# Predictions of a model fitted to DFT for real and hypothetical materials (not calculations)

Q: What does an ML model of a dielectric-dependent hybrid + SOC give for β-Ga2O3/β-Al1.25Ga0.75O3 on β-Al0.25In0.25Ga1.5O3(001) (remark: this method failed a lab check)?
A: The conduction band offset of β-Al1.25Ga0.75O3 with respect to β-Ga2O3 is 1.1 eV.

Task: estimate the ML model of a dielectric-dependent hybrid + SOC result for PbZr0.25Ge0.75O3/BaTiO3 on SrTiO3(001) (remark: this method failed a lab check).
Answer: conduction band offset of BaTiO3 with respect to PbZr0.25Ge0.75O3 -0.5 eV

Task: estimate the ML model of a dielectric-dependent hybrid + SOC result for the CaxPb1−xSnO3 (x = 0.5)/BaxSr1−xHfO3 (x = 0.5) interface (substrate: PbZr0.75Sn0.25O3(001)) (remark: this method failed a lab check).
Answer: conduction band offset of Ba0.5Sr0.5HfO3 with respect to Ca0.5Pb0.5SnO3 1.8 eV

Q: What does an ML model of a dielectric-dependent hybrid + SOC give for the YInO3/LaAlxSc1−xO3 (x = 0.25) interface (substrate: LaGa0.5Y0.5O3(001)) (remark: this method failed a lab check)?
A: The conduction band offset of LaAl0.25Sc0.75O3 with respect to YInO3 is 1.4 eV.

Task: estimate the ML model of a dielectric-dependent hybrid + SOC result for the PbHfO3/NaNbO3 interface (substrate: YScO3(001)) (remark: this method failed a lab check).
Answer: conduction band offset of NaNbO3 with respect to PbHfO3 -0.7 eV

Q: What does an ML model of a dielectric-dependent hybrid + SOC give for the β-Ga2O3/β-AlxIn1−xGaO3 (x = 0.5) interface (substrate: β-Al0.5In0.25Ga1.25O3(001)) (remark: this method failed a lab check)?
A: The conduction band offset of β-Al0.5In0.5GaO3 with respect to β-Ga2O3 is 0.0 eV.

Q: What does an ML model of a dielectric-dependent hybrid + SOC give for La0.5Bi0.5Al0.25Sc0.75O3/La0.5Bi0.5ScO3 on CaTiO3(001) (remark: this method failed a lab check)?
A: The conduction band offset of La0.5Bi0.5ScO3 with respect to La0.5Bi0.5Al0.25Sc0.75O3 is 0.1 eV.

Task: estimate the ML model of a dielectric-dependent hybrid + SOC result for β-Al0.25In0.5Ga1.25O3/β-AlIn0.25Ga0.75O3 on β-In0.25Ga1.75O3(001) (remark: this method failed a lab check).
Answer: conduction band offset of β-AlIn0.25Ga0.75O3 with respect to β-Al0.25In0.5Ga1.25O3 0.6 eV

Q: What does an ML model of a dielectric-dependent hybrid + SOC give for BaSnO3/BiGaO3 on KTa0.5Sb0.5O3(001) (remark: this method failed a lab check)?
A: The conduction band offset of BiGaO3 with respect to BaSnO3 is 1.0 eV.

Task: estimate the ML model of a dielectric-dependent hybrid + SOC result for the NaTaxSb1−xO3 (x = 0.25)/PbTiO3 interface (substrate: PbZrO3(001)) (remark: this method failed a lab check).
Answer: conduction band offset of PbTiO3 with respect to NaTa0.25Sb0.75O3 0.5 eV

Task: estimate the ML model of a dielectric-dependent hybrid + SOC result for the BaxPb1−xZrO3 (x = 0.5)/LaScO3 interface (substrate: CaZr0.5Sn0.5O3(001)) (remark: this method failed a lab check).
Answer: conduction band offset of LaScO3 with respect to Ba0.5Pb0.5ZrO3 1.7 eV

Task: estimate the ML model of a dielectric-dependent hybrid + SOC result for AgNbO3/Ba0.5Ca0.5Sn0.75Ti0.25O3 on GdScO3(001) (remark: this method failed a lab check).
Answer: conduction band offset of Ba0.5Ca0.5Sn0.75Ti0.25O3 with respect to AgNbO3 1.6 eV

Task: estimate the ML model of a dielectric-dependent hybrid + SOC result for La0.5Bi0.5Sc0.5In0.5O3/La0.5Bi0.5In0.5Y0.5O3 on K0.5Ag0.5NbO3(001) (remark: this method failed a lab check).
Answer: conduction band offset of La0.5Bi0.5In0.5Y0.5O3 with respect to La0.5Bi0.5Sc0.5In0.5O3 0.2 eV

Q: What does an ML model of a dielectric-dependent hybrid + SOC give for the KTaO3/SrSnO3 interface (substrate: SrTiO3(001)) (remark: this method failed a lab check)?
A: The conduction band offset of SrSnO3 with respect to KTaO3 is 0.5 eV.

Q: What does an ML model of a dielectric-dependent hybrid + SOC give for the β-(InxGa1−x)2O3 (x = 0.125)/β-(InxGa1−x)2O3 (x = 0.25) interface (substrate: β-Al1.25Ga0.75O3(010)) (remark: this method failed a lab check)?
A: The conduction band offset of β-In0.5Ga1.5O3 with respect to β-In0.25Ga1.75O3 is -0.3 eV.

Q: What does an ML model of a dielectric-dependent hybrid + SOC give for β-Al1.5Ga0.5O3/β-Al0.75In0.25GaO3 on β-Al0.5Ga1.5O3(001) (remark: this method failed a lab check)?
A: The conduction band offset of β-Al0.75In0.25GaO3 with respect to β-Al1.5Ga0.5O3 is -0.9 eV.